Values estimated by a neural network for real and hypothetical materials.

| crystal | symmetry | functional | remark | estimated least direct gap [eV] |
|---|---|---|---|---|
| C<sub>3</sub>H<sub>8</sub>NNaO<sub>6</sub>S | P2<sub>1</sub>/c, No. 14 | ML-HSE06 hybrid DFT | - | 7.00 |
| V<sub>5</sub>Co<sub>3</sub>CuN<sub>4</sub>O<sub>20</sub> | P1, No. 1 | ML-r²SCAN+U | - | 0.87 |
| ordered Na<sub>1.5</sub>Rb<sub>0.5</sub>BeH<sub>4</sub> | P-3m1, No. 164 | ML-r2SCAN meta-GGA | - | 5.29 |
| ordered GaAs<sub>0.25</sub>P<sub>0.75</sub> | Pmn2<sub>1</sub>, No. 31 | ML-r2SCAN meta-GGA | - | 1.66 |
| Y<sub>2</sub>O<sub>2</sub>S | Immm, No. 71 | ML-r²SCANh | - | 4.49 |
| Y<sub>2</sub>ZnAs<sub>2</sub>Se | Pnma, No. 62 | ML-r²SCAN+rVV10 | - | 0.53 |
| GeS2F12 | P-1 | ML-HSE06 hybrid DFT | - | 6.56 |
| GaSr<sub>2</sub>IO<sub>6</sub> | R3, No. 146 | ML-r2SCAN meta-GGA | - | 2.60 |
| NbHCl<sub>6</sub> | P-1, No. 2 | ML-r²SCAN+rVV10 | - | 2.40 |
| CsZnNbBr4 | P21/m | ML-r²SCAN+rVV10 | - | 1.09 |
| TlMgMnCl<sub>6</sub> | C2, No. 5 | ML-r²SCAN+U+rVV10 | - | 0.58 |
| Sn<sub>15</sub>O<sub>16</sub> | P-3m1, No. 164 | ML-HSE06 hybrid DFT | - | 2.10 |
| MgSm2GeO6 | P-1 | ML-r2SCAN meta-GGA | 4f levels left out | 4.96 |
| Li<sub>10</sub>As<sub>9</sub>H<sub>10</sub>C<sub>9</sub>O | Immm, No. 71 | ML-HSE06 hybrid DFT | - | 1.05 |
| LiTiCoSn | F-43m, No. 216 | ML-r²SCAN+rVV10 | - | 1.58 |
| MgZnNiTi<sub>3</sub>O<sub>9</sub> | P3, No. 143 | ML-r²SCAN+U | - | 3.51 |
| Sr2GaAsO4 | P21212 | ML-HSE06 hybrid DFT | - | 3.13 |
| CaRuF<sub>5</sub> | C2/c, No. 15 | ML-r²SCAN+U | - | 1.18 |
| Y<sub>2</sub>PbSeCl<sub>10</sub> | Pnma, No. 62 | ML-r²SCAN+rVV10 | - | 2.76 |
| Sr<sub>2</sub>TaO<sub>5</sub> | R3, No. 146 | ML-HSE06 hybrid DFT | - | 3.41 |
| Ge<sub>2</sub>ClF<sub>3</sub> | P2<sub>1</sub>2<sub>1</sub>2<sub>1</sub>, No. 19 | ML-HSE06 hybrid DFT | - | 5.06 |
| KNH2 | P21212 | ML-vdW-DF3-opt2 | - | 2.18 |
| La₂PuNb₂IrO₁₂ | P6₃/mmc | ML-r2SCAN meta-GGA | - | 0.63 |
| ordered K<sub>1.5</sub>Na<sub>0.5</sub>MgSiO<sub>4</sub> | P-4, No. 81 | ML-r²SCAN+rVV10 | - | 4.72 |
| K<sub>2</sub>Sc<sub>2</sub>As<sub>2</sub>O | I4/mmm, No. 139 | ML-HSE06 hybrid DFT | - | 0.70 |
| Fr2NpO2Br4 | P21/c | ML-HSE06 hybrid DFT | - | 2.90 |
| AgCuCl3 | C2/m | ML-r²SCAN+rVV10 | - | 0.63 |
| K<sub>2</sub>BiPaO<sub>6</sub> | Fm-3m, No. 225 | ML-HSE06 hybrid DFT | - | 3.32 |
| RbK₂AgCl₄ (rubidium potassium silver chloride) | Cmcm | ML-HSE06 hybrid DFT | - | 4.73 |
| Co<sub>3</sub>SiO<sub>8</sub> | P6<sub>3</sub>mc, No. 186 | ML-r²SCAN+U | - | 1.34 |
| KSr<sub>2</sub>GeTe<sub>2</sub>Se<sub>2</sub>S<sub>9</sub> | P2<sub>1</sub>/m, No. 11 | ML-HSE06 hybrid DFT | - | 1.17 |
| BaCrTeO<sub>6</sub> | P312, No. 149 | ML-r²SCAN+U+rVV10 | - | 1.19 |